## Zr6Mg22Al in Fm-3m
ML-r2SCAN results
vibrational free energy at 200 K: 16 meV per atom

## CaScGa3S7 in P2_1
ML-r2SCAN results
vibrational free energy at 200 K: 21 meV per atom

## MgCdSe2 in Pmn2_1
ML-r²SCAN+rVV10 results
vibrational free energy at 200 K: -1 meV per atom

## Ag2TiTeO6 in R-3
ML-r2SCAN results
vibrational free energy at 200 K: 45 meV per atom

## La2CaS4 in I-42d
ML-r2SCAN results
vibrational free energy at 200 K: 11 meV per atom

## La4N2O3 in C2/m
ML-r²SCAN+rVV10 results
vibrational free energy at 200 K: 28 meV per atom

## Na2Pb3S4 in Pm
ML-r2SCAN results
vibrational free energy at 200 K: -10 meV per atom

## Ag2HfTeO6 in R-3
ML-r2SCAN results
vibrational free energy at 200 K: 42 meV per atom

## Ba4Nd3Fe7Sb2O24 in P21
ML-r²SCAN+U results
vibrational free energy at 200 K: 47 meV per atom

## Ca2CuZnO2Se2 in P3m1
ML-r2SCAN results
vibrational free energy at 200 K: 20 meV per atom

## Nb2Te3O11 in P21212
ML-r2SCAN results
vibrational free energy at 200 K: 52 meV per atom

## CdIn2Se2S2 in P-42m
ML-r²SCAN+rVV10 results
vibrational free energy at 200 K: 0 meV per atom

## Sr2MgIn2GeSe8 in C2/c
ML-r²SCAN+rVV10 results
vibrational free energy at 200 K: -7 meV per atom

## GeSbO4 in I4_1md
ML-r2SCAN results
vibrational free energy at 200 K: 61 meV per atom

## Hf9ScB3MoN18 in P1
ML-r2SCAN results
vibrational free energy at 200 K: 72 meV per atom

## ScInO3 in R3c
ML-r2SCAN results
vibrational free energy at 200 K: 55 meV per atom

## MnNiGe in P3m1
ML-r2SCAN results
vibrational free energy at 200 K: 11 meV per atom

## CdTiTeO6 in P-31c
ML-r2SCAN results
vibrational free energy at 200 K: 60 meV per atom

## Ba3ZnIrO6 in R-3c
ML-r2SCAN results
vibrational free energy at 200 K: 28 meV per atom

## RbMn(CO3)F in Pna2_1
ML-r²SCAN+U results
vibrational free energy at 200 K: 61 meV per atom

## ZnCdHg4Te2S4 in P2_1/c
ML-r²SCAN+rVV10 results
vibrational free energy at 200 K: -17 meV per atom

## PdB4S7 in P2_1
ML-r²SCAN+U results
vibrational free energy at 200 K: 67 meV per atom

## BiLi4 in Im-3m
ML-r2SCAN results
vibrational free energy at 200 K: 20 meV per atom

## La2Ti9HgBi3O13 in P-1
ML-r2SCAN results
vibrational free energy at 200 K: 39 meV per atom

## palladium antimonide in P6_3/mmc
ML-r2SCAN results
vibrational free energy at 200 K: -14 meV per atom

## HEuS2 in Pnma
ML-r2SCAN results
vibrational free energy at 200 K: 45 meV per atom

## YZnInS4 in Imma
ML-r2SCAN results
vibrational free energy at 200 K: 13 meV per atom

## Cu6ZrWS8 in F-43m
ML-r2SCAN results
vibrational free energy at 200 K: 16 meV per atom

## Ba2SiAs4 in I-42d
ML-r2SCAN results
vibrational free energy at 200 K: -4 meV per atom

## BiTaO4 in P2/c
ML-r2SCAN results
vibrational free energy at 200 K: 44 meV per atom

## Cs11Gd6Au2Cl31 in Pm
ML-r²SCAN+rVV10 results
vibrational free energy at 200 K: -19 meV per atom

## Sr2MnHfO6 in P2_1/c
ML-r²SCAN+U results
vibrational free energy at 200 K: 48 meV per atom